Neither calculated nor measured, every value below is a machine-learned model's estimate of what the named method would find. Some random noise has been added.

The predicted binding energy (drop in energy from two distant neutral defects to one neutral pair) for a pair of adjacent defects in Ge (Fd-3m) comprising interstitial Zr and the Ru-on-Ge substitution, using surrogate HSE06, is about 2.1 eV.
For a complex of the Al_i defect and substitutional Mg at nearest-neighbour separation in Ge, we find the surrogate HSE06 pair binding strength (energy by which the neutral pair lies below its separate neutral constituents) to be 2.1 eV.
Modelling a single Ca atom replacing Ge paired with the Na-on-Ge substitution at nearest-neighbour distance in germanium with surrogate HSE06, one finds that the binding energy (drop in energy from two distant neutral defects to one neutral pair) is about 2.7 eV.
With exchange and correlation described by surrogate HSE06, the total neutral-cluster binding energy for a vacancy with one P and one Ge on neighbouring lattice sites in silicon is 2.2 eV.
The surrogate HSE06 result for the neutral binding energy (referenced to the two isolated neutral defects, positive if pairing is favoured) of the Mn_i defect and Se at a site normally held by Si side by side in SiGe, ordered as zinc blende (the real alloy is random) is 0.7 eV.
Method: surrogate HSE06; property: neutral binding energy (referenced to the two isolated neutral defects, positive if pairing is favoured); structure: the nearest-neighbour pair of substitutional Ga and interstitial Li in germanium; value: 1.1 eV.
Surrogate HSE06 binding energy (cost of moving the two defects far apart, all species neutral) for a single Ni interstitial and vanadium occupying one Si site side by side in silicon: 2.33 eV.
Question: For Y occupying one Si site paired with an interstitial Cr atom at nearest-neighbour distance in SiGe, ordered as zinc blende (the real alloy is random) (remark: all defects neutral), what is the pair binding energy in surrogate HSE06? Answer: about 1.87 eV.
Based on surrogate HSE06, the pair binding energy (neutral charge states, negative if unbound) for the nearest-neighbour configuration of a single Li atom replacing Si and one As atom in place of a host Ge atom in SiGe, ordered as zinc blende (the real alloy is random) is estimated at 2.3 eV.
For a vacancy whose nearest neighbours include three Be in germanium with interstitial Na attached, the attachment energy (one extra neutral interstitial joining a neutral cluster, positive if bound) expected from surrogate HSE06 is about 2.6 eV.
In the surrogate HSE06 description of an interstitial Ta atom with substitutional Sb on the Ge site as its nearest neighbour in germanium, the defect-pair binding energy (all species neutral, positive for attraction) is 0.2 eV.
The surrogate HSE06 data give the trapping energy (energy released when the neutral cluster binds one more neutral interstitial) for a vacancy with four Be on neighbouring lattice sites in silicon with a single Zn interstitial attached as about 2.5 eV.
Surrogate HSE06 | silicon containing interstitial Mo attached to a complex of one vacancy and three Zn on adjoining lattice sites (remark: all defects neutral) | stepwise interstitial binding energy | 2.5 eV
Based on surrogate HSE06, the neutral complex binding energy for Al at a site normally held by Ge next to interstitial W in SiGe (F-43m) is estimated at about 1.4 eV.
For the Cr_Ge substitutional defect and Fe at an interstitial site on neighbouring sites in SiGe, the defect binding energy (pair and separate parts all uncharged, positive means bound) at the surrogate HSE06 level of theory is 2.0 eV.
At the surrogate HSE06 level, the stepwise interstitial binding energy for interstitial W trapped by a dopant-vacancy complex of composition GaV in Si (Fd-3m) (remark: all defects neutral) is 2.5 eV.
